# Learned estimates of DFT results

| formula | symmetry | system | method | remark | result |
|---|---|---|---|---|---|
| Y3MgAgAu2In2 | #6 | - | ML-r²SCAN | - | bulk modulus B 81 GPa |
| CaDy2O4 | Pnma | neutral O vacancy, O-rich | ML-r²SCAN | - | formation enthalpy 6.98 eV |
| Zn6Si3Po12S2 | #82 | temperature: 300 | ML-r2SCAN+rVV10 | - | isotropic average of the lattice thermal conductivity tensor at 300 K without isotopic disorder (phonon Boltzmann equation, r2SCAN meta-GGA) 1.54 W/mK |
| Tl4ThSe4 | R-3m | - | ML-r2SCAN+rVV10 | - | average electron effective mass 0.78 m₀ |
| Ta2V3Rh | #194 | (10-10) facet | ML-RPBE | - | E_ads(O) from RPBE -2.78 eV |
| NaSbO3/PbGeO3, (001) orientation, at the in-plane lattice constant of NaTaO3 | - | - | an ML model of a dielectric-dependent hybrid + SOC | this method failed a lab check | valence band offset ΔE_v (positive if lower in PbGeO3) -1.72 eV |
| crystalline HfAlN2 on amorphous ZrO2 with 4.5 O/nm² between them | - | - | ML-r²SCAN | a learned potential made the glass | unrelaxed work of separation 5.40 J/m^2 |
| Mg2Zr(CN2)N2 | #12 | - | ML-r2SCAN+rVV10 | - | formation energy from the elements -1.13 eV per atom |
| CuAl5Te8 | #111 | - | ML-r2SCAN+rVV10 | without LO-TO splitting | maximum zone-center phonon frequency (no LO-TO splitting) 370 1/cm |
| Cu (100) with a Pd3Te2 (110) overlayer, fit 3 | - | - | ML-r2SCAN+rVV10 | this method failed a lab check | ideal work of separation 2.34 J/m^2 |
| GaAt3 | P-42m | - | ML-HSE06 | - | electronic contribution to the dielectric constant 5.72 |
| Cu(111) on Sr-ended SrHfO3(010) (orthorhombic perovskite structure) | - | - | ML-r2SCAN+rVV10 with HSE06 band edges | - | E_c − E_F at the interface 2.67 eV |
| monolayer TiS3 supported on Ti2CCl2 | - | - | ML-r2SCAN+rVV10 | - | unrelaxed work of separation W_sep 0.28 J/m^2 |
| CuScO2 (11-20) with a SrF2 (110) overlayer, fit 3 | - | - | ML-r2SCAN+rVV10 with HSE06 band edges | - | valence band offset ΔE_v (positive if lower in CuScO2) -4.71 eV |
| HgCd2MgTe4 | #115 | - | ML-DD-r2SCANH with spin-orbit coupling | - | predicted energy gap 1.50 eV |
| ScW on amorphous HfSiO4 | - | - | ML-r²SCAN | a learned potential made the glass; this method failed a lab check | effective work function 3.74 eV |